ML estimates for possibly hypothetical materials:

Formula  Space group  Method  Static dielectric constant
ZnNi3B4O10  P1  ML-r²SCAN+U and HSE06  7.4